Surrogate-model predictions for real and hypothetical materials.

formula & symmetry & functional & remark & predicted least direct gap with spin-orbit coupling [eV] \\
\hline
Co$_{2}$MgO$_{4}$ & I4$_{1}$/a & ML-GW (G0W0 from r²SCAN) & - & 2.43 \\
AgBSeS & Cc & ML-GW (G0W0 from r²SCAN) & - & 2.80 \\
GaTiSbO$_{6}$ & P4$_{2}$nm & ML-HSE06 & - & 3.48 \\
YS2 & C2/m & ML-GW (G0W0 from r²SCAN) & - & 3.48 \\
NaSr$_{3}$TaO$_{6}$ & R$\bar{3}$c & ML-r²SCAN & - & 4.45 \\
Nd$_{2}$Mo$_{2}$O$_{9}$ & P2$_{1}$/c & ML-r²SCAN & 4f levels left out & 3.48 \\
NdAc$_{7}$O$_{8}$Te$_{4}$ & P2$_{1}$/m & ML-r²SCAN & 4f levels left out & 2.09 \\
RbAg$_{7}$Se$_{4}$Cl$_{24}$ & Cc & ML-HSE06 & - & 2.98 \\
MgBeSiO4 & Cmcm & ML-r²SCAN & - & 6.03 \\
K$_{2}$TaAsO$_{5}$ & I4mm & ML-r²SCAN+rVV10 & - & 3.36 \\
In8AlAs9 & I-4m2 & ML-r²SCAN+rVV10 & - & 0.20 \\
CaZnSnF$_{6}$ & P312 & ML-r²SCAN & - & 4.21 \\
CaBiGaSc2O7 & Cmm2 & ML-HSE06 & - & 3.95 \\
Tl3Ag4Sn2P3O12 & Pmm2 & ML-HSE06 & - & 2.65 \\
Ag(AsH3)Cl & P21/m & ML-HSE06 & - & 3.49 \\
YSb$_{3}$O$_{9}$ & Cmcm & ML-r²SCAN & - & 2.40 \\
RbAs(CO$_{3}$)$_{2}$ & C2/c & ML-r²SCAN & - & 4.91 \\
TlSbI$_{4}$ & C2/m & ML-HSE06 & - & 1.78 \\
K3Li2ReO6 & C2/m & ML-HSE06 & - & 3.68 \\
C$_{18}$H$_{24}$Br$_{4}$Mg$_{2}$S$_{8}$ & C2/m & ML-r²SCAN+rVV10 & - & 3.08 \\
La$_{2}$H$_{3}$Cl$_{3}$ & P$\bar{6}$ & ML-r²SCAN+rVV10 & - & 3.83 \\
BaPt$_{3}$S$_{4}$ & P4$_{2}$/m & ML-HSE06 & - & 1.68 \\
Li$_{8}$N$_{2}$Te & I4$_{1}$md & ML-HSE06 & - & 3.43 \\
LiTl$_{2}$CdF$_{5}$ & Cmc2$_{1}$ & ML-r²SCAN+rVV10 & - & 3.51 \\
K$_{2}$LaInBr$_{6}$ & P2$_{1}$/c & ML-HSE06 & - & 3.88 \\
Lu3SbO7 & C2221 & ML-GW (G0W0 from r²SCAN) & - & 5.55 \\
Sb$_{2}$O$_{2}$(Po$_{2}$O$_{5}$)(PoO$_{3}$)$_{2}$ & P1 & ML-r²SCAN & - & 2.75 \\
K2Tl3InBr6 & C2/m & ML-r²SCAN+rVV10 & - & 2.23 \\
Cs$_{3}$UCoCu$_{2}$S$_{9}$ & C2/c & ML-HSE06 & - & 1.36 \\
K$_{4}$LaGd$_{3}$Mg$_{4}$Cl$_{24}$ & P2$_{1}$ & ML-HSE06 & - & 5.61 \\
TaCuAg2Te4 & P-42m & ML-r²SCAN+rVV10 & - & 1.70 \\
NaReF8 & P4/nmm & ML-r²SCAN & - & 2.30 \\